Approximate values: calculated results with some random noise added.

The E_seg (from bulk Si) obtained with approximate HSE06 hybrid DFT for Te in place of Ge or Si at the interface of Si0.75Ge0.25 on Si(110) (1.19×10¹⁴ per cm²) (remark: the alloy is an ordered stand-in) is -0.1 eV.
The approximate r2SCAN meta-GGA functional places the diffusivity activation energy EA for Ni-vacancy-assisted migration of Ni-site Mo in fcc Ni (Fm-3m, No. 225) at about 2.72 eV.
For reference, the approximate HSE06 with spin–orbit coupling VBO (first layer relative to the second layer) for the In0.375Al0.25Ga0.375As0.875Sb0.125/In0.4375Ga0.5625As0.6875Sb0.3125 heterojunction on a (001) InP substrate is -0.43 eV.
Evaluating the CBO (second layer relative to the first layer) for the Hg0.0625Mg0.9375S0.9375Te0.0625/InAlP (43.75% In) heterojunction on a (110) Ge substrate (remark: this method failed a lab check: barrier for electrons) with approximate HSE06 with spin–orbit coupling gives -0.09 eV.
When interstitial Na (Na(i)) diffusion in polar orthorhombic HfO2 (Pca2_1, No. 29, 1+ charge state) (remark: 2 of the search's elastic bands or relaxations gave no result, which could hide a lower path) is treated with approximate r2SCAN meta-GGA, the upper bound to the energy barrier for 2D migration in the (0 1 0) plane is 2.63 eV.
For a system consisting of interstitial Cl at the In0.5Al0.5As/In0.5Ga0.5As(001) interface (1.44×10¹⁴ cm⁻²), the approximate r2SCAN meta-GGA change in the band discontinuities ΔEv and ΔEc (In0.5Al0.5As minus In0.5Ga0.5As) is -0.05 eV.
This section concerns Ag on Zn's site next to a vacancy of S in zinc-blende ZnS (F-43m), whose metastable Ec − ε(+1/0) in approximate HSE06 hybrid DFT is 1.72 eV.
Applied to a ZrSiO4(100) [I4_1/amd]/Te(10-10) [P3_121] heterostructure, approximate r²SCAN+rVV10 with HSE06 band edges gives the CBO (film relative to the substrate) as about 2.97 eV.
At the approximate r2SCAN meta-GGA level, the max. ETS over solute jumps for Y-vacancy-assisted migration of Y-site In in bixbyite Y2O3 (Ia-3, No. 206, 3- charge state) is 2.6 eV.
Within approximate PBE0, the binding energy of the complex (energy cost of separating the pair) for C(Al)⁺¹ + Ti(Al)⁺¹ ⇌ (C(Al)–Ti(Al))⁺² for C on Al's site next to Ti on Al's site in alpha-Al2O3 (R-3c) comes to 0.26 eV.
With exchange and correlation described by approximate r²SCAN+rVV10 with HSE06 band edges, the VBO (film relative to the substrate) for a VFeSb(110) [F-43m]/LiAlGe(110) [F-43m] heterostructure is -1.07 eV.
For the Bi-H pair (Bi(Ge)–H(i)) in alpha-Ge, the binding energy of the complex (energy cost of separating the pair) for Fermi energy at the valence band edge expected from approximate HSE06 hybrid DFT is about -0.04 eV.
Approximate r2SCAN meta-GGA puts the unrelaxed interfacial separation energy per unit area for a Ru3Al/a-HfO2 stack (remark: a learned potential made the glass) at 2.54 J/m².
Note that the approximate HSE06 hybrid DFT E_seg (from bulk Ge) for Zn in place of Ge at the interface of GaAs on Ge(110) (1.46×10¹⁴ per cm²) is -0.22 eV.
Our approximate r2SCAN meta-GGA estimate of the 3D migration barrier for Ta-vacancy-assisted migration of Ta-site Ru in bcc Ta (Im-3m, No. 229) is about 1.86 eV.
